Estimated by a model fitted to DFT

LaPt2 (100)/Ru (10-10) junction | ML-estimated r2SCAN+rVV10 | work of separation: 3.7 J/m²
Tb (10-11)/bcc W (100) junction | ML-estimated r2SCAN+rVV10 | work of separation: 4.08 J/m²
YbSi2 (11-20)/Zr5Al3C (0001) junction | ML-estimated r2SCAN+rVV10 | work of separation: 2.85 J/m²
P63/mmc C(0001) on P-3m1 Sm2O2S(0001) | ML-estimated r2SCAN+rVV10 (remark: this method failed a lab check: work of separation) | work of separation: 0.24 J/m²
interface between RuAl (110) and Al-terminated Ta2AlC (0001) | ML-estimated r2SCAN+rVV10 (remark: this method has passed no lab check, and failed one on pairs that react) | work of separation: 4.19 J/m²
interface between Nb (110) and ZrSiO4 (100) | ML-estimated r2SCAN+rVV10 (remark: this method failed a lab check: a work of adhesion's change between two substrates) | work of separation: 1.63 J/m²
Pm-3m HoHg(110) on R-3c IrF3(01-12) | ML-estimated r2SCAN+rVV10 (remark: this method failed a lab check: work of separation) | work of separation: 3.69 J/m²
monoclinic MoO2 (010)/CoSi2 (111) junction | ML-estimated r2SCAN+rVV10 | work of separation: 1.7 J/m²
1T'-MoTe2 (001)/BaAg5 (11-21) junction | ML-estimated r2SCAN+rVV10 | work of separation: 0.88 J/m²
KLaTe2 (0001)/cubic HfO2 (111) junction | ML-estimated r2SCAN+rVV10 | work of separation: 0.25 J/m²
Cu3Sn (021)/SrS (100) junction | ML-estimated r2SCAN+rVV10 (remark: this method failed a lab check: work of separation) | work of separation: 0.88 J/m²
TiAl (101)/Sn (100) junction | ML-estimated r2SCAN+rVV10 | work of separation: 2.2 J/m²
LiZn (111)/Al (110) junction | ML-estimated r2SCAN+rVV10 | work of separation: 1.51 J/m²
Sr2NI (10-14)/FeP2 (010) junction | ML-estimated r2SCAN+rVV10 | work of separation: 0.61 J/m²
Ti2N (110)/PbTe (100) junction | ML-estimated r2SCAN+rVV10 (remark: this method failed a lab check: work of separation) | work of separation: 2.19 J/m²
Fm-3m ErAs(100) on Pca21 ZrO2(100) | ML-estimated r2SCAN+rVV10 (remark: this method failed a lab check: work of separation) | work of separation: 1.09 J/m²